ML-r²SCAN gives NbRuRhAu (space group Pmmm) a formation energy of -0.27 eV/atom. ML-HSE06+D3 gives rhombohedral SeZn2 (space group #148) a formation energy of -0.38 eV/atom.